Estimates for ideal, clean interfaces

formula  functional  remark  result
Fm-3m SrF2(110) on Fddd Ag2SeO4(011)  ML-predicted r2SCAN+rVV10  -  work per unit area to separate the interface into two free surfaces 0.7 J m-2
P-3m1 Ni2In3(01-11) on Fm-3m SrS(100)  ML-predicted r2SCAN+rVV10  this method failed a lab check: work of separation  work per unit area to separate the interface into two free surfaces 0.6 J m-2
Fm-3m Rb2Se(110) on P6_3/mmc YSF(10-10)  ML-predicted r2SCAN+rVV10  -  work per unit area to separate the interface into two free surfaces 0.6 J m-2
P6_422 TaSi2(0001) on P-1 In4Sn3O12(001)  ML-predicted r2SCAN+rVV10  this method failed a lab check: work of separation  work per unit area to separate the interface into two free surfaces 2.2 J m-2
Si3N4(0001) (β-silicon nitride type) with a CoAl(110) overlayer  ML-predicted r2SCAN+rVV10  this method failed its lab check  reversible work per unit area to separate the interface into two free surfaces 2.3 J m-2
Fm-3m CeO2(110) on R-3m Sr3V2O8(01-12)  ML-predicted r2SCAN+rVV10  -  work per unit area to separate the interface into two free surfaces 1.3 J m-2
P4/mmm MnIr(101) on F-43m AgI(111)B  ML-predicted r2SCAN+rVV10  this method failed a lab check: work of separation  work per unit area to separate the interface into two free surfaces 1.3 J m-2
CrB-structured NbB(010) with an Ir(001) overlayer  ML-predicted r2SCAN+rVV10  this method has passed no lab check, and failed one on pairs that react  reversible work per unit area to separate the interface into two free surfaces 5.9 J m-2
I4_1/amd Mo2N(001) on Immm V3B4(110)  ML-predicted r2SCAN+rVV10  -  work per unit area to separate the interface into two free surfaces 4.5 J m-2
I4/mmm In(101) on Fd-3m ZnFe2O4(110)  ML-predicted r2SCAN+rVV10  this method failed a lab check: work of separation  work per unit area to separate the interface into two free surfaces 1.3 J m-2
Im-3m Na(111) on R-3m PdCoO2(01-12)  ML-predicted r2SCAN+rVV10  -  work per unit area to separate the interface into two free surfaces 1.6 J m-2
I-42d CuInTe2(001) on I-4 ZnIn2Te4(100)  ML-predicted r2SCAN+rVV10  -  work per unit area to separate the interface into two free surfaces 1.3 J m-2
I-4 Ni3P(101) on I4/mmm Pa(110)  ML-predicted r2SCAN+rVV10  -  work per unit area to separate the interface into two free surfaces 4.2 J m-2
I41/amd WB(001) on Fm-3m Th(100)  ML-predicted r2SCAN+rVV10  -  work per unit area to separate the interface into two free surfaces 3.6 J m-2
P6/mmm ZrB2(10-11) on Fd-3m YPt2(110)  ML-predicted r2SCAN+rVV10  -  work per unit area to separate the interface into two free surfaces 3.3 J m-2
Pm-3m NbIr3(110) on P-4m2 AlGaAs2(100) [zincblende (110)]  ML-predicted r2SCAN+rVV10  this method failed a lab check: work of separation  work per unit area to separate the interface into two free surfaces 3.9 J m-2
P4_2/mnm RuO2(100) on I4_1/amd Mo2N(001)  ML-predicted r2SCAN+rVV10  -  work per unit area to separate the interface into two free surfaces 3.5 J m-2
rhombohedral trifluoride-structured AlF3(11−20) with a Pt(001) overlayer  ML-predicted r2SCAN+rVV10  this method failed a lab check: a work of adhesion's change between two substrates  reversible work per unit area to separate the interface into two free surfaces 0.3 J m-2
Pnma GeS(001) on R-3m B(01-12)  ML-predicted r2SCAN+rVV10  -  work per unit area to separate the interface into two free surfaces 2.1 J m-2
P6_3/mmc Ti2InN(0001) on P-3m1 CaMg2As2(10-11)  ML-predicted r2SCAN+rVV10  this method failed a lab check: work of separation  work per unit area to separate the interface into two free surfaces 2 J m-2
R-3m KNdTe2(0001) on P63mc PbI2(0001) [4H polytype]  ML-predicted r2SCAN+rVV10  -  work per unit area to separate the interface into two free surfaces 0.2 J m-2
Pm-3m YbIn(110) on Fm-3m Mg2Si(111)  ML-predicted r2SCAN+rVV10  this method failed a lab check: work of separation  work per unit area to separate the interface into two free surfaces 1.3 J m-2
Im-3m Nb(110) on Fddd TiSi2(010)  ML-predicted r2SCAN+rVV10  -  work per unit area to separate the interface into two free surfaces 4 J m-2
P-6m2 WC(10-11) on R-3m KSmS2(0001)  ML-predicted r2SCAN+rVV10  this method failed a lab check: work of separation  work per unit area to separate the interface into two free surfaces 0.4 J m-2
Fm-3m LaS(100) on P6_3/mcm Y5Si3(10-10)  ML-predicted r2SCAN+rVV10  -  work per unit area to separate the interface into two free surfaces 1.5 J m-2
Fm-3m ScSe(100) on P-43m Cu3VSe4(100)  ML-predicted r2SCAN+rVV10  this method failed a lab check: work of separation  work per unit area to separate the interface into two free surfaces 1.2 J m-2
Zr(0001) on YB-ended YB2(11−21) (aluminium diboride structure)  ML-predicted r2SCAN+rVV10  this method has passed no lab check, and failed one on pairs that react  reversible work per unit area to separate the interface into two free surfaces 3.5 J m-2
Pm-3m LaMg(110) on Fm-3m Mg2Ge(110)  ML-predicted r2SCAN+rVV10  this method failed a lab check: work of separation  work per unit area to separate the interface into two free surfaces 1.6 J m-2
P4/mmm MnPt(101) on Fm-3m PbTe(100)  ML-predicted r2SCAN+rVV10  this method failed a lab check: work of separation  work per unit area to separate the interface into two free surfaces 1.4 J m-2
P6_3/m Nb3Se4(11-20) on P4/nmm Ta2Se(001)  ML-predicted r2SCAN+rVV10  -  work per unit area to separate the interface into two free surfaces 0.3 J m-2
P-3m1 Co2AlSi2(11-20) on Pmmn RuB2(001)  ML-predicted r2SCAN+rVV10  -  work per unit area to separate the interface into two free surfaces 3.7 J m-2
P6_222 NbGe2(10-10) on Fm-3m PaN(100)  ML-predicted r2SCAN+rVV10  -  work per unit area to separate the interface into two free surfaces 2.5 J m-2